crystal	symmetry	theory	result
LiNi2Si	#225	ML-DFT-r2SCAN	plasma energy in r2SCAN 6.94 eV
B6Pt12Sc	#36	ML-DFT-r2SCAN	plasma frequency 3.12 eV
Ga3Au7Ge4	C2/m	ML-DFT-r2SCAN	plasma frequency 4.96 eV
BaC2MgPt2Ru2	#63	ML-DFT-r2SCAN	plasma frequency 3.20 eV